# A fitted model's guesses for materials that may not exist (not first-principles results)

rhombohedral BaCa2V2O8 [R-3, no. 148] by ML-DFT (r2SCAN) -> bulk modulus B_0 86 GPa
tetragonal NbTi2Pd9 [P4/mmm, no. 123] by ML-DFT (r2SCAN) -> bulk modulus B_0 199 GPa